Surrogate-model predictions

zincblende SiGe in No. 216, W dopant on a Ge site paired with a vanadium dopant on a Ge site, alloy in an ordered configuration
functional: surrogate HSE06
binding energy E_b for (vanadium_{Ge}-W_{Ge})⁺¹ from vanadium_{Ge}⁻¹ + W_{Ge}⁺² (energy released on pairing): 0.73 eV

m-HfO2, P dopant on a Hf site paired with a P dopant on a Hf site (P_{Hf}–P_{Hf})
functional: surrogate HSE06
binding energy E_b for neutral pair from neutral constituents (energy released on pairing): 1.68 eV

monoclinic Ga2O3, Cu dopant on a Ga site paired with a C dopant on an O site (Cu_{Ga}–C_{O})
functional: ML-HSE06
binding energy E_b for (C_{O}-Cu_{Ga})⁺⁵ from C_{O}⁺⁴ + Cu_{Ga}⁺¹ (energy released on pairing): 4.09 eV

α-Al2O3, Ta dopant on an Al site paired with a Sn dopant on an Al site (Ta_{Al}–Sn_{Al})
functional: surrogate HSE06
binding energy E_b for (Sn_{Al}-Ta_{Al})⁻² from Sn_{Al}⁻¹ + Ta_{Al}⁻¹ (energy released on pairing): 0.93 eV

2H-MoS2 in P63/mmc, Nb on Mo's site next to Y on Mo's site
functional: ML-estimated HSE06
binding energy E_b for neutral pair from neutral constituents (energy released on pairing): -0.08 eV

zinc-blende GaP in F-43m, Cl on P's site next to Ti on Ga's site
functional: estimated HSE06
binding energy E_b for E_F at the CBM (energy released on pairing): 0.76 eV

cubic BN, interstitial H atom paired with a Mo dopant on a B site (H_{i}–Mo_{B})
functional: surrogate HSE06
binding energy E_b for (Mo_{B}-H_{i})⁺³ from Mo_{B}⁺² + H_{i}⁺¹ (energy released on pairing): -0.76 eV

monoclinic ZrO2 in No. 14, Cu dopant on a Zr site paired with an Al dopant on a Zr site (Cu_{Zr}–Al_{Zr})
functional: estimated HSE06
binding energy E_b for (Al_{Zr}-Cu_{Zr})⁻¹ from Al_{Zr}⁻¹ + Cu_{Zr}⁰ (energy released on pairing): 1.07 eV